Compound; Space group; Case; Method; Result
Al3Tl2As5; P63mc; temperature: 300; ML-r2SCAN+rVV10; r2SCAN-BTE orientationally averaged lattice thermal conductivity at 300 K in the isotopically pure limit 5.5 W/(m·K)
K2SnF6 (potassium hexafluorostannate(IV)); P-3m1, no. 164; at 300 K; ML-r2SCAN+rVV10; isotopically pure lattice thermal conductivity 1.05 W/(m·K)
HfGe2N4; P-3m1, no. 164; -; ML-DFT (r2SCAN); r2SCAN-BTE orientationally averaged lattice thermal conductivity at 300 K in the isotopically pure limit 49 W/(m·K)
ScSrNaI6; P-31c, no. 163; temperature: 300; ML-DFT (r2SCAN); r2SCAN-BTE orientationally averaged lattice thermal conductivity at 300 K in the isotopically pure limit 0.43 W/(m·K)